At the ML-r2SCAN, quasi-harmonic to first order level, Ti5P4 in I4/m, No. 87 shows a direction-averaged linear expansion coefficient α_L(300 K) computed with the r2SCAN functional of 8.5 ×10⁻⁶ K⁻¹.
According to ML-r²SCAN, Co7Fe3Y16Ge47 in Cmmm, No. 65 has an average linear thermal expansivity at T = 300 K of 12.3 ×10⁻⁶ K⁻¹.
At the ML-r2SCAN, quasi-harmonic to first order level, GaTa3C in Cmcm, No. 63 shows a direction-averaged linear expansion coefficient α_L(300 K) computed with the r2SCAN functional of 6.0 ×10⁻⁶ K⁻¹.
According to ML-r²SCAN, InCu6Si in Pmmn has an average linear thermal expansivity at T = 300 K of 17.9 ×10⁻⁶ K⁻¹.
At the ML-r²SCAN level, Sn3RhSr in I4mm, No. 107 shows an average linear thermal expansivity at T = 300 K of 13.2 ×10⁻⁶ K⁻¹.
At the ML-r2SCAN, quasi-harmonic to first order level, MgVTiC in P-3m1, No. 164 shows a direction-averaged linear expansion coefficient α_L(300 K) computed with the r2SCAN functional of 8.4 ×10⁻⁶ K⁻¹.
According to ML-r²SCAN, Ga4Mo5 in I4/m, No. 87 has an average linear thermal expansivity at T = 300 K of 8.6 ×10⁻⁶ K⁻¹.
According to ML-r2SCAN, quasi-harmonic to first order, Sn2Zn6K10AsF32 in P-1, No. 2 has a direction-averaged linear expansion coefficient α_L(300 K) computed with the r2SCAN functional of 22.3 ×10⁻⁶ K⁻¹.
At the ML-r2SCAN, quasi-harmonic to first order level, MnZr2B6 in Pbam, No. 55 shows a direction-averaged linear expansion coefficient α_L(300 K) computed with the r2SCAN functional of 5.9 ×10⁻⁶ K⁻¹.
According to ML-r2SCAN+rVV10, quasi-harmonic to first order, AlMgGe2Te3 in R-3m, No. 166 has a direction-averaged linear expansion coefficient α_L(300 K) computed with the r2SCAN functional of 8.1 ×10⁻⁶ K⁻¹.
According to ML-r2SCAN, quasi-harmonic to first order, CaGeTe2 in Pm, No. 6 has a direction-averaged linear expansion coefficient α_L(300 K) computed with the r2SCAN functional of 13.1 ×10⁻⁶ K⁻¹.
At the ML-r2SCAN+rVV10, quasi-harmonic to first order level, ordered Cd0.2Zn0.8Se in I-4, No. 82 shows a direction-averaged linear expansion coefficient α_L(300 K) computed with the r2SCAN functional of 6.7 ×10⁻⁶ K⁻¹.
At the ML-r2SCAN, quasi-harmonic to first order level, TaHfCP in Cmmm, No. 65 shows a direction-averaged linear expansion coefficient α_L(300 K) computed with the r2SCAN functional of 5.8 ×10⁻⁶ K⁻¹.
According to ML-r2SCAN, quasi-harmonic to first order, Gd2MgO4 in Pnnm, No. 58 has a direction-averaged linear expansion coefficient α_L(300 K) computed with the r2SCAN functional of 10.5 ×10⁻⁶ K⁻¹.
According to ML-r2SCAN, quasi-harmonic to first order, Ru3FeO6 in Cmmm, No. 65 has a direction-averaged linear expansion coefficient α_L(300 K) computed with the r2SCAN functional of 6.7 ×10⁻⁶ K⁻¹.
According to ML-r2SCAN+rVV10, quasi-harmonic to first order, bismuth antimonide (BiSb) in R3m, No. 160 has a direction-averaged linear expansion coefficient α_L(300 K) computed with the r2SCAN functional of 11.4 ×10⁻⁶ K⁻¹.